Predictions of a model fitted to DFT for real and hypothetical materials (not calculations).

[ML-r2SCAN+rVV10] INSnTeTh (space group #59), temperature: 300: r2SCAN-BTE orientationally averaged lattice thermal conductivity at 300 K in the isotopically pure limit = 2.99 W/mK